However they are worded, all statements below give machine-learned estimates of the named method's results, not calculations or measurements. Some random noise has been added.

Q: What is the estimated DFT-HSE06 binding energy (positive if they attract) (between neutral defects) for a Pt_i-Sc_i pair in monoclinic ZrO2? A: 0.17 eV.
The entry for the (Bi<sub>O</sub> + Be<sub>La</sub>) complex in A-La<sub>2</sub>O<sub>3</sub> records the estimated DFT-HSE06 binding energy of the complex for neutral defects (> 0 is attractive) as 2.82 eV.
The binding energy (positive if they attract) (between neutral defects) obtained with estimated DFT-HSE06 for a nearest-neighbor La_Si–Zn_Si pair in 4H-silicon carbide is 0.50 eV.
Entry for one tin atom in place of a host W atom paired with substitutional tantalum on the W site at nearest-neighbour distance in 1L WSe2 (remark: all defects neutral): estimated DFT-HSE06 pair binding energy = 0.5 eV.
Estimated binding energy of the complex (neutral defects, isolated defects minus complex) for the Bi_As-Zn_i associate in zinc-blende GaAs (estimated DFT-HSE06): about 0.5 eV.
In the estimated DFT-HSE06 description of the Li_i–Si_Sb complex in GaSb, the binding energy of the complex (neutral pair from neutral constituents, positive = bound) is 0.7 eV.
[estimated DFT-HSE06] The pair binding energy (isolated defects minus complex) for neutral defects for the Te_As-Crᵢ complex in cubic BAs (#216) is 0.0 eV.
Estimated DFT-HSE06 predicts the binding energy of the complex (neutral defects, positive means attraction) for an Al dopant on an In site next to a N dopant on an O site in bixbyite In2O3 (Ia-3) to be 0.07 eV.
The short answer is that the estimated DFT-HSE06 binding energy (positive if they attract) (between neutral defects) for interstitial chromium adjacent to substitutional tungsten on the titanium site (Cr_i–W_Ti) in rutile (titanium dioxide) is about 2.0 eV.
If you need the binding energy (positive if they attract) (between neutral defects) for the (Be_Zr + V_O) complex in monoclinic zirconia (P21/c), estimated DFT-HSE06 gives 5.9 eV.
Our estimated DFT-HSE06 estimate of the association energy (positive if bound) for neutral pair from neutral constituents for a complex of interstitial B and a substitutional Sb impurity at the O site in baddeleyite (ZrO2) is 1.5 eV.
Applied to the hydrogen adatom and the Si_Mo substitutional defect in adjacent positions in the 1L MoSe2 lattice, estimated DFT-HSE06 gives the neutral-pair binding energy as about 1.8 eV.
In the case of Te on O's site next to vanadium on Al's site in theta-Al2O3 (C2/m), the pair binding energy (neutral pair from neutral constituents, > 0 is attractive) from estimated DFT-HSE06 is -0.6 eV.
For the E_b (neutral pair from neutral constituents, isolated defects minus complex) for a vacancy of N next to Cl on N's site in wurtzite GaN (P63mc), the estimated DFT-HSE06 value is 1.6 eV.
For a system consisting of a Cu–Li defect pair (Cu$_{Sn}$–Li$_{i}$) in cassiterite (SnO$_{2}$), the estimated DFT-HSE06 binding energy (positive if they attract) (between neutral defects) is 2.79 eV.
Estimated DFT-HSE06 puts the pairing energy (neutral pair from neutral constituents, positive if bound) for In on Y's site next to interstitial Pt in cubic Y2O3 (Ia-3) at 1.9 eV.
As for a pair made of Br at the O position and Bi at the O position in alpha-alumina, the E_b for neutral pair from neutral constituents (positive means attraction) with estimated DFT-HSE06 comes out at about 3.6 eV.
